Machine-learning estimates, not calculations

{"formula": "cubic Ir3Ge7(100) on tetragonal BaO2(001)", "xc": "ML-r2SCAN+rVV10", "remark": "this method failed a lab check: work of separation", "ideal work of separation [J/m^2]": 1.2}
{"formula": "orthorhombic ZrPtGe(100) on trigonal AgScSe2(10-14)", "xc": "ML-r2SCAN+rVV10", "remark": "this method failed a lab check: work of separation", "ideal work of separation [J/m^2]": 2.7}
{"formula": "trigonal Nd2O2S(0001) on hexagonal InN(0001)A", "xc": "ML-r2SCAN+rVV10", "ideal work of separation [J/m^2]": 1.8}
{"formula": "P63/mcm Zr5Al3C(0001) on P6/mmm ScB2(0001)", "xc": "ML-r2SCAN+rVV10", "ideal work of separation [J/m^2]": 6}
{"formula": "tetragonal YB4(100) on hexagonal Dy(0001)", "xc": "ML-r2SCAN+rVV10", "ideal work of separation [J/m^2]": 3}
{"formula": "orthorhombic Ir3Si4(100) on tetragonal AlInP2(100) [zincblende (110)]", "xc": "ML-r2SCAN+rVV10", "remark": "this method failed a lab check: work of separation", "ideal work of separation [J/m^2]": 1.8}
{"formula": "cubic CoSi2(111) on monoclinic BiO2(111)", "xc": "ML-r2SCAN+rVV10", "remark": "this method failed a lab check: work of separation", "ideal work of separation [J/m^2]": 4}
{"formula": "orthorhombic Y4C5(100) on hexagonal GaS(0001)", "xc": "ML-r2SCAN+rVV10", "remark": "this method failed a lab check: work of separation", "ideal work of separation [J/m^2]": 0.9}
{"formula": "tetragonal CuAl2(110) on trigonal CaMg2Bi2(0001)", "xc": "ML-r2SCAN+rVV10", "remark": "this method failed a lab check: work of separation", "ideal work of separation [J/m^2]": 1.5}
{"formula": "Si-terminated La2SiO5(010) covered by NiAl(110)", "xc": "ML-r2SCAN+rVV10", "remark": "this method failed a lab check: a work of adhesion's change between two substrates", "ideal work of separation [J/m^2]": 1}
{"formula": "cubic GaAs(110) on antifluorite Mg2Si(110)", "xc": "ML-r2SCAN+rVV10", "ideal work of separation [J/m^2]": 1.1}
{"formula": "La(111) on LaGaO3(120) (orthorhombic perovskite structure)", "xc": "ML-r2SCAN+rVV10", "remark": "this method failed a lab check: a work of adhesion's change between two substrates", "ideal work of separation [J/m^2]": 2.5}
{"formula": "tetragonal CaMoO4(001) on SiO2(100) (I-42d)", "xc": "ML-r2SCAN+rVV10", "ideal work of separation [J/m^2]": 1.7}
{"formula": "P63/mmc Er(0001) on P-62m Pd2Si(10-10)", "xc": "ML-r2SCAN+rVV10", "ideal work of separation [J/m^2]": 3.8}
{"formula": "hexagonal NdGa2(0001) on AlB2-type YSi2(10-11)", "xc": "ML-r2SCAN+rVV10", "ideal work of separation [J/m^2]": 2.3}
{"formula": "cubic BaMoO3(100) on orthorhombic Bi2TeO5(100)", "xc": "ML-r2SCAN+rVV10", "remark": "this method failed a lab check: work of separation", "ideal work of separation [J/m^2]": 1.4}
{"formula": "rhombohedral LaCuO3(01-12) on pyrochlore La2Sn2O7(100)", "xc": "ML-r2SCAN+rVV10", "remark": "this method failed a lab check: work of separation", "ideal work of separation [J/m^2]": 1.5}
{"formula": "cubic YbHg(110) on trigonal Ag2F(01-11)", "xc": "ML-r2SCAN+rVV10", "ideal work of separation [J/m^2]": 2.7}
{"formula": "tetragonal Pd4Se(100) on fcc Pd(100)", "xc": "ML-r2SCAN+rVV10", "ideal work of separation [J/m^2]": 3.5}
{"formula": "tetragonal Ni3P(110) on chalcopyrite AgInTe2(001)", "xc": "ML-r2SCAN+rVV10", "remark": "this method failed a lab check: work of separation", "ideal work of separation [J/m^2]": 1.4}
{"formula": "TiSi2(001) (Fddd) on cubic TaN(100)", "xc": "ML-r2SCAN+rVV10", "ideal work of separation [J/m^2]": 2.7}
{"formula": "cubic YPt3(100) on tetragonal NbAs(103)", "xc": "ML-r2SCAN+rVV10", "ideal work of separation [J/m^2]": 3.1}
{"formula": "HfSi2(111) covered by Zr(0001)", "xc": "ML-r2SCAN+rVV10", "remark": "this method has passed no lab check, and failed one on pairs that react", "ideal work of separation [J/m^2]": 3.8}
{"formula": "fcc Al(110) on cubic SrMnO3(110)", "xc": "ML-r2SCAN+rVV10", "remark": "this method failed a lab check: work of separation", "ideal work of separation [J/m^2]": 2.9}
{"formula": "cubic MgPd(110) on hexagonal LiO(10-12)", "xc": "ML-r2SCAN+rVV10", "remark": "this method failed a lab check: work of separation", "ideal work of separation [J/m^2]": 3.6}
{"formula": "CsCl-type TbZn(111) on hexagonal AuSn(0001)", "xc": "ML-r2SCAN+rVV10", "ideal work of separation [J/m^2]": 3.1}
{"formula": "L12 Ni3Si(110) on sillenite Bi12GeO20(110)", "xc": "ML-r2SCAN+rVV10", "remark": "this method failed a lab check: work of separation", "ideal work of separation [J/m^2]": 1.8}
{"formula": "P-43m Cu3NbSe4(100) on Fm-3m LiBr(110)", "xc": "ML-r2SCAN+rVV10", "ideal work of separation [J/m^2]": 0.5}
{"formula": "tetragonal KAlF4(001) on orthorhombic antiperovskite Sr3SiO(100)", "xc": "ML-r2SCAN+rVV10", "ideal work of separation [J/m^2]": 0.5}
{"formula": "delafossite PtCoO2(01-12) on tetragonal TiAl(101)", "xc": "ML-r2SCAN+rVV10", "ideal work of separation [J/m^2]": 3.6}
{"formula": "Pm-3m Ni3Ge(111) on Fm-3m DyH2(111)", "xc": "ML-r2SCAN+rVV10", "ideal work of separation [J/m^2]": 2.4}
{"formula": "P63mc Ru7B3(0001) on Pnnm Zr2Se(010)", "xc": "ML-r2SCAN+rVV10", "ideal work of separation [J/m^2]": 4.4}